Estimated by a model fitted to DFT

monoclinic HfO2, defect pair of Be at the Hf position and Lu at the Hf position by ML-estimated HSE06 hybrid DFT -> association energy for Fermi level at the conduction band minimum (energy cost of separating the pair) -0.15 eV
w-AlN, defect pair of Ta at the Al position and interstitial K by ML-estimated HSE06 hybrid DFT -> association energy for Ta_Al• + K_i• ⇌ (Ta_Al-K_i)•• (energy cost of separating the pair) -0.22 eV